Estimates for ideal, clean interfaces

rocksaline MgMoN2 (10-10) grown on orthorhombic SrZnO2 (001) | surrogate r2SCAN+rVV10 | interfacial work of separation: 1.15 J m-2
Heusler Co2MnGe (110) grown on tetragonal PbTiO3 (210) | surrogate r2SCAN+rVV10 (remark: this method failed a lab check: work of separation) | interfacial work of separation: 1.67 J m-2
Sr-ended SrMoO3 (001)–Pt (111) interface | surrogate r2SCAN+rVV10 (remark: this method has passed no lab check, and failed one on pairs that react) | interfacial work of separation: 1.99 J m-2
CsCl-type PrHg (110) grown on trigonal Te (10-10) | surrogate r2SCAN+rVV10 (remark: this method failed a lab check: work of separation) | interfacial work of separation: 1.74 J m-2
rhombohedral BaSiF6 (11-20) grown on cubic Na2S (111) | surrogate r2SCAN+rVV10 | interfacial work of separation: 0.38 J m-2
orthorhombic CaAg (001) grown on cubic BaMoO3 (110) | surrogate r2SCAN+rVV10 | interfacial work of separation: 1.52 J m-2
fcc Th (111) grown on rutile IrO2 (100) | surrogate r2SCAN+rVV10 | interfacial work of separation: 5.59 J m-2
P-6m2 ZrTe(10-11) on Pm-3m ThTe(100) | surrogate r2SCAN+rVV10 | interfacial work of separation: 2.48 J m-2
hexagonal Zr5Ge3 (10-10) grown on cubic YNiBi (110) | surrogate r2SCAN+rVV10 (remark: this method failed a lab check: work of separation) | interfacial work of separation: 2.59 J m-2
orthorhombic W2C (010) grown on trigonal SrSb2O6 (11-20) | surrogate r2SCAN+rVV10 (remark: this method failed a lab check: work of separation) | interfacial work of separation: 3.88 J m-2
cubic Pd3Sn (111) grown on TaN (11-20) [P-6m2] | surrogate r2SCAN+rVV10 | interfacial work of separation: 3.22 J m-2
cubic LaSb (100) grown on bcc K (100) | surrogate r2SCAN+rVV10 | interfacial work of separation: 0.41 J m-2